# Surrogate-model predictions for materials that may not exist

1. TiAlN2 (001) [rock salt (100)]/Ru7B3 (0001) stack: ML-r²SCAN+rVV10 V_CPD -3.1 eV
2. In (001)/TiN (100) stack: ML-r²SCAN+rVV10 V_CPD 1.2 eV
3. P63/mmc Hf2S(10-12) on P4/nmm ZrSiSe(001): ML-r²SCAN+rVV10 V_CPD -0.9 eV
4. MoSi2 (001)/Ir3Si4 (100) stack: ML-r²SCAN+rVV10 V_CPD 0.0 eV
5. P-3m1 Ag2F(01-11) on P63/mmc Mg(10-11): ML-r²SCAN+rVV10 V_CPD 0.9 eV
6. Na (111)/NiMnSb (110) stack: ML-r²SCAN+rVV10 V_CPD -1.9 eV
7. Ti3B4 (001)/Ru (0001) stack, fit 2: ML-r²SCAN+rVV10 V_CPD -1.3 eV
8. Ir4Si5 (100)/RuB2 (001) stack: ML-r²SCAN+rVV10 V_CPD 1.1 eV